CuTaWO$_6$ (R3)
functional: ML-DFT-HSE06
refractive index: 2.49

Y$_2$CdO$_4$ (Pnma)
functional: ML-DFT-HSE06
refractive index: 1.99

SnGe$_2$O$_6$ (Pbcn)
functional: ML-r2SCANh, of the electrons alone, at long wavelengths
refractive index: 1.99

SrBa$_2$(AsO$_4$)$_2$ (R$\bar{3}$)
functional: ML-HSE06, of the electrons alone, at long wavelengths
refractive index: 1.74

CdHAsTeO$_6$ (P2$_1$)
functional: ML-r2SCAN, of the electrons alone, at long wavelengths
refractive index: 1.97

Cu$_3$CdZr$_4$O$_{12}$ (Im$\bar{3}$)
functional: ML-DFT-HSE06
refractive index: 2.19

CdInAgS$_3$ (P4$_1$2$_1$2)
functional: ML-r2SCAN and r2SCAN+rVV10
refractive index: 2.51

Sr$_3$Zn$_4$Te$_6$O$_2$ (P312)
functional: ML-DFT-HSE06
refractive index: 2.54

BiSbSe$_2$S$_2$ (P$\bar{1}$)
functional: ML-r2SCAN and r2SCAN+rVV10
refractive index: 3.35

CaZnVO$_4$F (P$\bar{1}$)
functional: ML-DFT-HSE06
refractive index: 1.83

Sr$_2$ThGe$_4$O$_{12}$ (P4/nbm)
functional: ML-DFT-HSE06
refractive index: 1.76

Cs$_2$Ca$_2$(SiO$_3$)$_3$ (R3)
functional: ML-DFT-HSE06
refractive index: 1.604

Cu$_2$ZnSnSeTe$_3$ (P1)
functional: ML-DFT-r2SCAN
refractive index: 3.74

CoB3O6 (R3)
functional: ML-DFT-HSE06
refractive index: 1.98

SrY$_2$O$_4$ (strontium yttrium oxide) (Fd$\bar{3}$m)
functional: ML-HSE06, of the electrons alone, at long wavelengths
refractive index: 1.83

NiCoV$_2$O$_7$ (C2)
functional: ML-DFT-HSE06
refractive index: 2.11

Au3 Fe4 O12 Pr1 (No. 8)
functional: ML-DFT-HSE06
refractive index: 2.51

CsBe$_2$(BO$_3$)F$_2$ (CBBF) (R32)
functional: ML-DFT-HSE06
refractive index: 1.490

InN$_6$As (P6$_3$mc)
functional: ML-r2SCAN, of the electrons alone, at long wavelengths
refractive index: 1.91

BaBi$_2$Fe$_2$O$_7$ (P1)
functional: ML-DFT-HSE06
refractive index: 2.24

AlAsO4 (Imma)
functional: ML-DFT-HSE06
refractive index: 1.73

Fe4O7F5 (P1)
functional: ML-r2SCAN+U and HSE06
refractive index: 2.15

ScIn$_2$Al(BO$_3$)$_4$ (C2)
functional: ML-DFT-r2SCAN
refractive index: 1.84

Sr2P6O11 (P1)
functional: ML-DFT-HSE06
refractive index: 1.70

NaSbF$_6$ (sodium hexafluoroantimonate(V)) (Fm$\bar{3}$m)
functional: ML-DFT-HSE06
refractive index: 1.360

KCrSnSe$_4$O$_{14}$ (C2/c)
functional: ML-DFT-HSE06
refractive index: 1.73

ordered Na$_{0.5}$Li$_{1.5}$BeF$_4$ (Pmma)
functional: ML-r2SCAN, of the electrons alone, at long wavelengths
refractive index: 1.372

SrZnPF (P4/nmm)
functional: ML-DFT-r2SCAN
refractive index: 2.49

SrCaZnF6 (P-31c)
functional: ML-DFT-HSE06
refractive index: 1.417

BaK$_2$GeSeS$_3$ (P1)
functional: ML-DFT-HSE06
refractive index: 1.97

Cs$_2$BaTa$_2$O$_7$ (I4/mmm)
functional: ML-DFT-HSE06
refractive index: 1.97

Ca$_6$O$_{11}$ (P1)
functional: ML-HSE06, on the structure from r2SCAN+U, of the electrons alone, at long wavelengths
refractive index: 1.74